Rough figures, taken from calculations and perturbed at random

approximate HSE run on beryllium oxide (BeO) [P63mc], Au diffusing interstitially, wurtzite, 1+ charge state finished: E_m in the (0 0 1) plane = 1.27 eV